Estimated by a model fitted to DFT

Compound  Method  Remark  Work of separation [J/m²]
HfTe2(0001) (P-3m1)/Ho(10-11) (P6_3/mmc)  ML-estimated r2SCAN+rVV10  -  1.61
Fm-3m Cu(110) on P42/mnm MnO2(110)  ML-estimated r2SCAN+rVV10  this method failed a lab check: work of separation  1.99
ZnTe(110) (F-43m)/MgH2(100) (P4_2/mnm)  ML-estimated r2SCAN+rVV10  -  0.57
NbTe2(20-1) (C2/m)/KHoS2(10-14) (R-3m)  ML-estimated r2SCAN+rVV10  this method failed a lab check: work of separation  0.34